{"formula": "melt-quenched amorphous Sn25Se53S22", "xc": "ML-r2SCAN with HSE06's shift", "remark": "a learned potential made the glass; this method failed a lab check", "estimated band gap energy by the Tauc method [eV]": 1.3}
{"formula": "amorphous Al55Zr28La17 oxynitride with 39% N", "xc": "ML-r2SCAN with HSE06's shift", "remark": "a learned potential made the glass; this method failed a lab check", "estimated band gap energy by the Tauc method [eV]": 3.8}
{"formula": "amorphous Si81N19 oxide", "xc": "ML-r2SCAN with HSE06's shift", "remark": "a learned potential made the glass; this method failed a lab check", "estimated band gap energy by the Tauc method [eV]": 6.1}
{"formula": "melt-quenched amorphous Si0.67Al0.33O1.335N0.334", "xc": "ML-r2SCAN with HSE06's shift", "remark": "a learned potential made the glass; this method failed a lab check", "estimated band gap energy by the Tauc method [eV]": 5.8}
{"formula": "melt-quenched amorphous Zr0.81La0.19O1.385N0.346", "xc": "ML-r2SCAN with HSE06's shift", "remark": "a learned potential made the glass; this method failed a lab check", "estimated band gap energy by the Tauc method [eV]": 3.6}
{"formula": "melt-quenched amorphous Si0.6Al0.4O0.243N1.038", "xc": "ML-r2SCAN with HSE06's shift", "remark": "a learned potential made the glass; this method failed a lab check", "estimated band gap energy by the Tauc method [eV]": 4.6}
{"formula": "amorphous Sn63Si37 oxynitride with 43% N", "xc": "ML-r2SCAN with HSE06's shift", "remark": "a learned potential made the glass; this method failed a lab check", "estimated band gap energy by the Tauc method [eV]": 2.6}
{"formula": "melt-quenched amorphous Al27S73", "xc": "ML-r2SCAN with HSE06's shift", "remark": "a learned potential made the glass; this method failed a lab check", "estimated band gap energy by the Tauc method [eV]": 2.8}
{"formula": "melt-quenched amorphous (SiO2)0.679(Nb2O5)0.179(K2O)0.056(MgO)0.086", "xc": "ML-r2SCAN with HSE06's shift", "remark": "a learned potential made the glass; this method failed a lab check", "estimated band gap energy by the Tauc method [eV]": 4.7}
{"formula": "melt-quenched amorphous Si0.64Ti0.23Al0.13O1.407N0.352", "xc": "ML-r2SCAN with HSE06's shift", "remark": "a learned potential made the glass; this method failed a lab check", "estimated band gap energy by the Tauc method [eV]": 3.9}
{"formula": "melt-quenched amorphous (Ta2O5)0.542(Bi2O3)0.327(TiO2)0.131", "xc": "ML-r2SCAN with HSE06's shift", "remark": "a learned potential made the glass; this method failed a lab check", "estimated band gap energy by the Tauc method [eV]": 4.1}
{"formula": "amorphous Hf66Ba34 oxide", "xc": "ML-r2SCAN with HSE06's shift", "remark": "a learned potential made the glass; this method failed a lab check", "estimated band gap energy by the Tauc method [eV]": 5.4}
{"formula": "melt-quenched amorphous Si0.79Mg0.21O1.236N0.369", "xc": "ML-r2SCAN with HSE06's shift", "remark": "a learned potential made the glass; this method failed a lab check", "estimated band gap energy by the Tauc method [eV]": 5.7}
{"formula": "melt-quenched amorphous (Y2O3)0.65(Ta2O5)0.35", "xc": "ML-r2SCAN with HSE06's shift", "remark": "a learned potential made the glass; this method failed a lab check", "estimated band gap energy by the Tauc method [eV]": 5.1}
{"formula": "amorphous P19S81", "xc": "ML-r2SCAN with HSE06's shift", "remark": "a learned potential made the glass; this method failed a lab check", "estimated band gap energy by the Tauc method [eV]": 2.6}
{"formula": "melt-quenched amorphous Ge26Sb11Se63", "xc": "ML-r2SCAN with HSE06's shift", "remark": "a learned potential made the glass; this method failed a lab check", "estimated band gap energy by the Tauc method [eV]": 1.5}
{"formula": "amorphous P54Se46", "xc": "ML-r2SCAN with HSE06's shift", "remark": "a learned potential made the glass; this method failed a lab check", "estimated band gap energy by the Tauc method [eV]": 1.6}
{"formula": "amorphous Si75P25 oxynitride with 62% N", "xc": "ML-r2SCAN with HSE06's shift", "remark": "a learned potential made the glass; this method failed a lab check", "estimated band gap energy by the Tauc method [eV]": 5.0}
{"formula": "amorphous Ge44Si19Te37", "xc": "ML-r2SCAN with HSE06's shift", "remark": "a learned potential made the glass; this method failed a lab check", "estimated band gap energy by the Tauc method [eV]": 0.6}
{"formula": "melt-quenched amorphous (ZrO2)0.83(Y2O3)0.17", "xc": "ML-r2SCAN with HSE06's shift", "remark": "a learned potential made the glass; this method failed a lab check", "estimated band gap energy by the Tauc method [eV]": 5.2}
{"formula": "melt-quenched amorphous (Ta2O5)0.464(Y2O3)0.196(Bi2O3)0.125(BaO)0.214", "xc": "ML-r2SCAN with HSE06's shift", "remark": "a learned potential made the glass; this method failed a lab check", "estimated band gap energy by the Tauc method [eV]": 4.5}
{"formula": "amorphous Na42Ta27La19Si12 oxide", "xc": "ML-r2SCAN with HSE06's shift", "remark": "a learned potential made the glass; this method failed a lab check", "estimated band gap energy by the Tauc method [eV]": 5.2}
{"formula": "melt-quenched amorphous Bi85Ge6Se9", "xc": "ML-r2SCAN with HSE06's shift", "remark": "a learned potential made the glass; this method failed a lab check", "estimated band gap energy by the Tauc method [eV]": 0.7}
{"formula": "melt-quenched amorphous Si0.64Mg0.24Ca0.12O0.998N0.428", "xc": "ML-r2SCAN with HSE06's shift", "remark": "a learned potential made the glass; this method failed a lab check", "estimated band gap energy by the Tauc method [eV]": 5.4}
{"formula": "melt-quenched amorphous (SiO2)0.551(Na2O)0.198(ZrO2)0.251", "xc": "ML-r2SCAN with HSE06's shift", "remark": "a learned potential made the glass; this method failed a lab check", "estimated band gap energy by the Tauc method [eV]": 5.8}
{"formula": "amorphous Si76Ni24 oxide", "xc": "ML-r2SCAN with HSE06's shift", "remark": "a learned potential made the glass; this method failed a lab check", "estimated band gap energy by the Tauc method [eV]": 5.4}
{"formula": "melt-quenched amorphous B0.44Zr0.38Si0.1Hf0.08O0.612N0.779", "xc": "ML-r2SCAN with HSE06's shift", "remark": "a learned potential made the glass; this method failed a lab check", "estimated band gap energy by the Tauc method [eV]": 3.5}
{"formula": "melt-quenched amorphous (ZnO)0.335(Ga2O3)0.156(HfO2)0.277(SiO2)0.231", "xc": "ML-r2SCAN with HSE06's shift", "remark": "a learned potential made the glass; this method failed a lab check", "estimated band gap energy by the Tauc method [eV]": 4.4}
{"formula": "melt-quenched amorphous Ge18As12Te70", "xc": "ML-r2SCAN with HSE06's shift", "remark": "a learned potential made the glass; this method failed a lab check", "estimated band gap energy by the Tauc method [eV]": 0.6}
{"formula": "amorphous Sn25Si20Se55", "xc": "ML-r2SCAN with HSE06's shift", "remark": "a learned potential made the glass; this method failed a lab check", "estimated band gap energy by the Tauc method [eV]": 1.4}
{"formula": "melt-quenched amorphous Si7Sb10Se83", "xc": "ML-r2SCAN with HSE06's shift", "remark": "a learned potential made the glass; this method failed a lab check", "estimated band gap energy by the Tauc method [eV]": 1.4}
{"formula": "melt-quenched amorphous (HfO2)0.802(Al2O3)0.138(Sc2O3)0.06", "xc": "ML-r2SCAN with HSE06's shift", "remark": "a learned potential made the glass; this method failed a lab check", "estimated band gap energy by the Tauc method [eV]": 5.6}